{"formula": "melt-quenched amorphous Si0.8In0.15Ti0.05O1.925", "xc": "ML-r2SCAN+rVV10", "remark": "a learned potential made the glass", "formation energy [eV/atom]": -2.8}
{"formula": "a-Fe0.45Co0.24Zr0.14B0.17", "xc": "ML-DFT (r2SCAN)", "remark": "a learned potential made the glass", "formation energy [eV/atom]": 0.0}
{"formula": "melt-quenched amorphous BSiAlOxNy (B:Si:Al = 62:28:10, O:N = 95:5)", "xc": "ML-r2SCAN+rVV10", "remark": "a learned potential made the glass", "formation energy [eV/atom]": -2.6}
{"formula": "melt-quenched amorphous Ta0.5Ti0.3Si0.2O2.25", "xc": "ML-r2SCAN+rVV10", "remark": "a learned potential made the glass", "formation energy [eV/atom]": -3.1}
{"formula": "melt-quenched amorphous Al0.53Na0.47O1.03", "xc": "ML-r2SCAN+rVV10", "remark": "a learned potential made the glass", "formation energy [eV/atom]": -2.8}
{"formula": "amorphous Zr96La4 oxynitride with 5% N", "xc": "ML-r2SCAN+rVV10", "remark": "a learned potential made the glass", "formation energy [eV/atom]": -3.6}
{"formula": "amorphous Hf38Al26Y19Zr17 oxynitride with 14% N", "xc": "ML-r2SCAN+rVV10", "remark": "a learned potential made the glass", "formation energy [eV/atom]": -3.3}
{"formula": "melt-quenched amorphous Ta0.7Zn0.3O2.05", "xc": "ML-r2SCAN+rVV10", "remark": "a learned potential made the glass", "formation energy [eV/atom]": -2.8}
{"formula": "amorphous Ge7Se58Te35", "xc": "ML-r2SCAN+rVV10", "remark": "a learned potential made the glass", "formation energy [eV/atom]": 0.0}
{"formula": "melt-quenched amorphous Si–B (44 at.% Si and 56 at.% B, ρ = 2.351 g/cm³)", "xc": "ML-r2SCAN+rVV10", "remark": "a learned potential made the glass", "formation energy [eV/atom]": 0.3}
{"formula": "amorphous 86.9ZnO-4.7In2O3-8.4SnO2 (mol%)", "xc": "ML-r2SCAN+rVV10", "remark": "a learned potential made the glass", "formation energy [eV/atom]": -1.6}
{"formula": "melt-quenched amorphous Zn0.59In0.21Sn0.12Si0.08O1.305", "xc": "ML-r2SCAN+rVV10", "remark": "a learned potential made the glass", "formation energy [eV/atom]": -1.8}
{"formula": "melt-quenched amorphous Ti0.38Co0.1Si0.52", "xc": "ML-DFT (r2SCAN)", "remark": "a learned potential made the glass", "formation energy [eV/atom]": -0.4}
{"formula": "amorphous Sn46In45W9 oxide", "xc": "ML-r2SCAN+rVV10", "remark": "a learned potential made the glass", "formation energy [eV/atom]": -1.8}
{"formula": "melt-quenched amorphous Sn0.85Mg0.15O1.85", "xc": "ML-r2SCAN+rVV10", "remark": "a learned potential made the glass", "formation energy [eV/atom]": -1.9}
{"formula": "melt-quenched amorphous Si0.7Y0.17Nb0.13O1.98", "xc": "ML-r2SCAN+rVV10", "remark": "a learned potential made the glass", "formation energy [eV/atom]": -3.1}